Approximate values from a learned model for possibly hypothetical materials (not calculations)

cubic GaIn7Sb8 (F-43m)
functional: ML-r2SCAN+rVV10
vibrational Helmholtz free energy at 200 K: -14.2 meV atom⁻¹

NaCaYF6 (P3)
functional: ML-r2SCAN with spin–orbit coupling
energy separation of the spin-split valence bands: 0.32 meV

monoclinic Bi2La4N (P2_1/m)
functional: ML-DFT (r2SCAN)
cohesive energy per atom: 4.76 eV/atom

triclinic C10H13TiF2O2 (P-1)
functional: ML-r2SCAN with spin–orbit coupling
linear-in-k valence-band spin-splitting parameter: 0.0000 eV Å

monoclinic Bi4PbS7 (C2/m)
functional: ML-r2SCAN shifted to the HSE06 gap
estimated absorption onset relative to the band gap: 0.354 eV

monoclinic CrGdMnO6Sr (P2_1)
functional: ML-r2SCAN+U+rVV10 and HSE06
IIR of the strongest band: 1375 km/mol

cubic AgRh5S8 (F-43m)
functional: ML-DFT (r2SCAN)
solar-weighted absorptance of an optically thick sample: 56.7 %

monoclinic Cr3O4 (P2/m)
functional: ML-DFT (r2SCAN)
net spin moment: 0.001 μ_B/atom

rhombohedral CaO6Sc2Zr (R3)
functional: ML-DFT (r2SCAN)
E_CB2 − E_CB1: 0.04 eV

trigonal BiIrS6Zn (P-31c)
functional: ML-DFT (r2SCAN)
Debye sound velocity vD: 2.45 km s⁻¹

tetragonal Al2CGe2Y2 (I4/mmm)
functional: ML-DFT (r2SCAN)
ε2^inter(2 eV): 21.7

tetragonal AuGa2Hf (I4/mmm)
functional: ML-DFT (r2SCAN)
ε2^inter(1.25 eV): 31.5